Crystal; Symmetry; Case; Method; Remark; Result
tetragonal ZrNi2Pd; No. 123; (103) slab; ML-r2SCAN meta-GGA; -; work function φ 4.24 eV
rhombohedral bismuth; No. 166; isolated Ca impurity; ML-r²SCAN+rVV10; -; enthalpy of solution from the pure element -0.98 eV
tetragonal MnZr2Zn; No. 139; -; ML-r2SCAN meta-GGA; -; B_0 96 GPa
orthorhombic Hg3Cl2; No. 43; chlorine vacancy, in the growth regime where the defect forms most readily; ML-r²SCAN+rVV10 with HSE06 band edges; further charges may be stable; energy of defect formation with the Fermi level at the gap centre 0.49 eV
amorphous Ga42Al5Ge4Te49; -; -; an ML model of a learned potential; -; specific mass 4.98 g cm⁻³
TmLuO2(O2); P2/m; -; ML-r²SCAN+rVV10; 4f levels left out; estimated electronic band gap 4.23 eV
trigonal KCaAg2Zn2; No. 164; -; ML-r2SCAN meta-GGA; -; B_0 31.1 GPa
rhombohedral Sb3O2S2; No. 160; -; ML-r²SCAN, quasi-harmonic to first order; -; mean linear thermal expansion coefficient at room temperature from r2SCAN 18.4 10⁻⁶/K